{"formula": "LiZnAs", "sg": "C2/c", "xc": "ML-r2SCANh", "static relative permittivity": 17.9}
{"formula": "Y2AlSiAuSe7", "sg": "P1", "xc": "ML-r2SCAN", "static relative permittivity": 15.4}
{"formula": "BFe2O4", "sg": "Pm", "xc": "ML-r2SCAN+U and HSE06", "static relative permittivity": 13.9}
{"formula": "Ba2Sn3O8", "sg": "C2/m", "xc": "ML-r2SCAN", "static relative permittivity": 10.0}
{"formula": "Rb2S", "sg": "Fm-3m", "xc": "ML-r2SCAN and r2SCAN+rVV10", "static relative permittivity": 5.62}
{"formula": "beta-Fe2Mo3O12", "xc": "ML-HSE06", "static relative permittivity": 10.0}
{"formula": "RbCuSiS3", "sg": "C2/m", "xc": "ML-r2SCAN and r2SCAN+rVV10", "static relative permittivity": 6.45}
{"formula": "Ba2Ca2P2S", "sg": "I4/mmm", "xc": "ML-r2SCAN", "static relative permittivity": 27.5}
{"formula": "Ra3SrSc5B3I2O21", "sg": "P-1", "xc": "ML-r2SCAN", "static relative permittivity": 16.3}
{"formula": "GdBi3O6", "sg": "Pnna", "xc": "ML-r2SCAN and r2SCAN+rVV10", "static relative permittivity": 26.5}
{"formula": "Tl4PbI6", "sg": "Pbam", "xc": "ML-r2SCAN and r2SCAN+rVV10", "static relative permittivity": 20.6}
{"formula": "NaScTe2", "sg": "R3m", "xc": "ML-r2SCAN and r2SCAN+rVV10", "static relative permittivity": 17.0}
{"formula": "Ca3Fe3N5", "sg": "P-1", "xc": "ML-r2SCAN and HSE06", "static relative permittivity": 19.0}
{"formula": "Rb2CrO3", "sg": "C2/c", "xc": "ML-r2SCAN", "static relative permittivity": 9.5}
{"formula": "SbAlGeS4", "sg": "I-4", "xc": "ML-r2SCAN", "static relative permittivity": 19.3}
{"formula": "ScNbTe3SO11", "sg": "P3", "xc": "ML-r2SCAN+D4", "static relative permittivity": 17.7}
{"formula": "Lu3CuO6", "sg": "P-1", "xc": "ML-HSE06", "static relative permittivity": 15.0}
{"formula": "Na6La10Np3PbS25", "sg": "P-4", "xc": "ML-r2SCAN and r2SCAN+rVV10", "static relative permittivity": 19.0}
{"formula": "BaAl4O7", "sg": "C2/c", "xc": "ML-r2SCAN and HSE06", "static relative permittivity": 8.5}
{"formula": "C3H9Al3NO14P3", "sg": "Cc", "xc": "ML-r2SCAN", "static relative permittivity": 4.79}
{"formula": "La2Ti15Cr2PtO38", "sg": "P4_2mc", "xc": "ML-r2SCAN+U and HSE06", "static relative permittivity": 43.5}
{"formula": "Nd2Mn2O7", "sg": "Cmc2_1", "xc": "ML-r2SCAN+U, with HSE06's ε∞", "static relative permittivity": 25.9}
{"formula": "Fr2KMnF6", "sg": "P-6m2", "xc": "ML-r2SCAN+U and HSE06", "static relative permittivity": 7.0}
{"formula": "CsNb4Fe3W2O22", "sg": "P-1", "xc": "ML-r2SCAN+U and HSE06", "static relative permittivity": 16.1}